A fitted model's guesses for materials that may not exist (not first-principles results).

Ba2P4PaY (P2/m, monoclinic); ML-r²SCAN+rVV10; hole eff. mass 0.49 m0
Al2Ba4MoO12W (R-3m, rhombohedral); ML-r²SCAN+U; hole eff. mass 4.6 m0